Estimated by a model fitted to DFT

Compound	Functional	Remark	Work of separation [J/m²]
orthorhombic ZrPtGe(001) on cubic Co(111)	ML-predicted r2SCAN+rVV10	-	3.5
Cmcm Pd3Te2(110) on P63/mmc Re(10-10)	ML-predicted r2SCAN+rVV10	-	3.3
Fm-3m Na2O(111) on P-3m1 La2O2S(01-11)	ML-predicted r2SCAN+rVV10	-	0.4
trigonal Co2AlSi2(0001) on tetragonal FeF2(001)	ML-predicted r2SCAN+rVV10	this method failed a lab check: work of separation	1.4
P6/mmm NbB2(10-11) on Cmcm ScSi(111)	ML-predicted r2SCAN+rVV10	-	2.8
film of Ca(001) on molybdenum disilicide-structured MoSi2(001)	ML-predicted r2SCAN+rVV10	this method has passed no lab check, and failed one on pairs that react	2.5
cubic PtIn2(111) on tetragonal TlInSe2(110)	ML-predicted r2SCAN+rVV10	this method failed a lab check: work of separation	0.9
cubic Co2MnSn(100) on tetragonal TaRu(110)	ML-predicted r2SCAN+rVV10	-	4.9
tetragonal CrO2(101) on orthorhombic TaNi3(100)	ML-predicted r2SCAN+rVV10	-	3.3
orthorhombic OsP2(101) on hexagonal LaSeF(10-10)	ML-predicted r2SCAN+rVV10	-	0.6
P63/mmc Nb2AlC(0001) on Fd-3m HfMo2(100)	ML-predicted r2SCAN+rVV10	-	4.7
hexagonal Ta3AlC2(0001) on rhombohedral AgScO2(0001)	ML-predicted r2SCAN+rVV10	this method failed a lab check: work of separation	2.5